ML-r2SCAN gives ZrSi4Pt3 (space group Immm) a minimum Drude plasma frequency over polarization directions of 2.23 eV.

ML-r2SCAN predicts that Pt6GaTe (space group P4/mmm) has a minimum Drude plasma frequency over polarization directions of 2.60 eV.